Surrogate-model predictions

formula	symmetry	case	method	remark	result
2H-aluminium nitride	-	defect pair of Sb incorporated on the Al sublattice and a N self-interstitial	surrogate DFT-HSE06	shallow levels aren't counted	(−1/−3) CTL above the VBM 5.03 eV
monoclinic ZrO2	P21/c	Lu on Zr's site next to Sr on Zr's site	ML-DFT-HSE06	shallow levels aren't counted	(−1/−3) CTL above the VBM 1.66 eV
CaF2	Fm-3m	Al on Ca's site next to interstitial H	estimated DFT-HSE06	shallow levels aren't counted	(+2/0) CTL above the VBM 5.17 eV
polar orthorhombic hafnium dioxide	Pca21, No. 29	defect pair of As incorporated on the O sublattice and N in an interstitial position	ML-estimated DFT-HSE06	shallow levels aren't counted	(0/−2) CTL above the VBM 3.22 eV
wurtzite gallium(III) nitride	P63mc, No. 186	defect pair of Ba incorporated on the Ga sublattice and Cu in an interstitial position	ML-predicted DFT-HSE06	shallow levels aren't counted	(+2/+1) CTL above the VBM 0.33 eV
cubic diamond (carbon)	-	defect pair of Si at a substitutional site and Ni in an interstitial position	ML-predicted DFT-HSE06	shallow levels aren't counted	(0/−1) CTL above the VBM 4.36 eV
α-quartz SiO2	P3221	N on O's site next to Sb on Si's site	ML-estimated DFT-HSE06	shallow levels aren't counted	(+1/0) CTL above the VBM 1.69 eV
wurtzite ZnO	P63mc	Ca on Zn's site next to interstitial C	ML-predicted DFT-HSE06	shallow levels aren't counted	(+2/+1) CTL above the VBM 1.08 eV
bixbyite In2O3	Ia-3	C on O's site next to interstitial K	ML-predicted DFT-HSE06	shallow levels aren't counted	(+1/0) CTL above the VBM 2.55 eV
4H-carborundum	P63mc, No. 186	defect pair of Bi incorporated on the Si sublattice and N in an interstitial position	ML-predicted DFT-HSE06	shallow levels aren't counted	(0/−2) CTL above the VBM 2.86 eV
monoclinic indium gallium zinc oxide	P2/m, No. 10	defect pair of Li incorporated on the In sublattice and Ti incorporated on the Ga sublattice, chemically ordered alloy	ML-predicted DFT-HSE06	shallow levels aren't counted	(+1/0) CTL above the VBM 0.42 eV
hexagonal boron nitride	-	defect pair of Mg incorporated on the B sublattice and vanadium in an interstitial position	ML-DFT-HSE06	shallow levels aren't counted	(0/−1) CTL above the VBM 5.14 eV
β-trisilicon tetranitride	-	defect pair of In incorporated on the Si sublattice and a Si-on-N antisite defect	ML-predicted DFT-HSE06	shallow levels aren't counted	(+2/+1) CTL above the VBM 1.57 eV
sapphire (aluminium oxide)	-	defect pair of As incorporated on the O sublattice and Fe incorporated on the Al sublattice	ML-predicted DFT-HSE06	shallow levels aren't counted	(+2/+1) CTL above the VBM 1.99 eV
hexagonal lanthanum(III) oxide	P-3m1, No. 164	defect pair of Cu in an interstitial position and K in an interstitial position	ML-estimated DFT-HSE06	shallow levels aren't counted	(0/−2) CTL above the VBM 5.26 eV
2H-tungsten disulphide	-	defect pair of Cu incorporated on the W sublattice and Ta incorporated on the W sublattice	ML-estimated DFT-HSE06	shallow levels aren't counted	(0/−1) CTL above the VBM 0.16 eV